crystal	symmetry	method	G [GPa]
orthorhombic CuNi3O6	Cmmm	ML-r2SCAN+U	80
trigonal Hf2Se	P-3m1	ML-r2SCAN+rVV10	67
monoclinic Zr2Si3Ru3	Pm	ML-DFT (r2SCAN)	97
tetragonal YZr12Al14Ga37Ag	P4/mmm	ML-DFT (r2SCAN)	55
orthorhombic GaO	Pnma	ML-DFT (r2SCAN)	42.5
monoclinic La2Pd2Ag3	C2/m	ML-DFT (r2SCAN)	23.7
Hf2V4C17S4O24	P-1	ML-r2SCAN+rVV10	10.6
Hf6AsP	F4132	ML-DFT (r2SCAN)	68
hexagonal SeMn6I6	P6/mmm	ML-DFT (r2SCAN)	9.8
orthorhombic Nb2PdPt	Cmmm	ML-DFT (r2SCAN)	103
monoclinic CuNiF5	P21/c	ML-r2SCAN+U	37.7
hexagonal Ti10Hg3N3	P-62m	ML-DFT (r2SCAN)	79